Predictions of a model fitted to DFT for possibly hypothetical materials (not first-principles results).

K<sub>2</sub>BaNd<sub>2</sub>S<sub>4</sub>O<sub>24</sub> (C2/m, No. 12) by ML-r2SCAN meta-GGA -> elastic constant C<sub>44</sub> 20 GPa